formula & space group & method & refractive index extrapolated to infinite wavelength \\
\hline
Cs2PbTa2O7 & Imm2 & ML-r²SCAN shifted to the HSE06 gap & 2.04 \\